ML-r²SCAN+rVV10 with HSE06 band edges gives ZnF2(100) on WSe2(0001) a valence band offset (ZnF2 relative to WSe2) of -4.97 eV. ML-r²SCAN predicts that MnNi8(1 0 2) [#18] has a workfunction of 4.61 eV. ML-r²SCAN predicts that Be/diamond(110) has an interface energy per unit area of 3.65 J/m2. ML-r²SCAN+rVV10 with HSE06 band edges predicts that Rb2P3(111) on CuGaSe2(110) has a valence band offset (Rb2P3 relative to CuGaSe2) of 0.78 eV. ML-r²SCAN predicts that amorphous 52.6Al2O3-22.8Y2O3-24.6SiO2 (mol%) (remark: a learned potential made the glass) has a ΔEf of -3.28 eV/atom. ML-r²SCAN on a learned potential's paths gives migration of the barium vacancy in BaCO3 [#63] (ion charge: 1, path: the easiest) an E_mig of 1.07 eV. ML-r²SCAN gives MgSe [#216] (temperature: 300) a lattice contribution to the thermal conductivity at 300 K (directional average, single isotope per element, r2SCAN + BTE) of 30.9 W m-1 K-1. ML-r²SCAN+rVV10 predicts that amorphous B41N26H33 (ρ = 2.024 g/cm³) (remark: a learned potential made the glass) has a Young's modulus of 169 GPa. ML-GGA-PBEsol predicts that the (11-22) surface of WB2C2 [P-6m2] has a workfunction of 4.75 eV. ML-HSE gives Zn2WO5 [#141] an estimated VBM–CBM gap of 3.78 eV. ML-r²SCAN gives USe2O9 [#2] an ε∞ of 3.06. ML-r²SCAN+rVV10 predicts that CsPaN2 [#166] has a ΔEf of -1.32 eV/atom. ML-r²SCAN predicts that ordered HfSn0.25Ge0.75Te [#111] has a resistivity ρ at 300 K of 18.5 μΩ cm. an ML model of a learned potential gives amorphous Sb21As79 a specific mass of 5.10 g/cm^3. ML-r²SCAN+rVV10 with HSE06 band edges gives Ir(001) bonded to B2O3(01−11) an n-type SBH of 4.08 eV. ML-r²SCAN predicts that Ti19C18O [#148] has a ΔEf of -1.08 eV/atom. ML-r²SCAN+rVV10 with HSE06 band edges predicts that the Td-MoTe2/monolayer Bi2Te3 junction (remark: this method failed a lab check) has an n-type SBH of -0.20 eV. ML-r²SCAN+rVV10 gives BaTa4Te11 [#182] a ΔEf of -0.54 eV/atom. ML-r²SCAN+rVV10 gives C21H15NS2 [#2] a mh* of 7.3 m0. ML-r²SCAN+rVV10 with HSE06 band edges predicts that a substitutional strontium impurity at the silver site in Cs2AgNbS4 [#70] (remark: further charges may be stable) has an ε(+/0) − Ev of 2.36 eV. an ML model of a dielectric-dependent hybrid + SOC gives the β-(AlxGa1−x)2O3 (x = 0.25)/β-AlxIn1−xGaO3 (x = 0.5) heterojunction, coherently strained to (010)-oriented β-Al1.25Ga0.75O3 (remark: this method failed a lab check) a conduction band offset (β-Al0.5In0.5GaO3 relative to β-Al0.5Ga1.5O3) of -0.73 eV. ML-HSE06 + SOC predicts that the Si1−xGex (x = 0.90625)/Si1−xGex (x = 0.15625) heterojunction, coherently strained to (001)-oriented In0.375Al0.625As (remark: this method failed a lab check) has a conduction band offset (Si0.84375Ge0.15625 relative to Si0.09375Ge0.90625) of -0.47 eV. ML-r²SCAN gives VCo3Ru4 [#10] a bulk modulus B0 of 249 GPa. ML-r²SCAN gives a neutral Fe vacancy in Fe8Co8Ni8PtRh [P4mm] (Fe-rich) an energy of formation of 1.70 eV.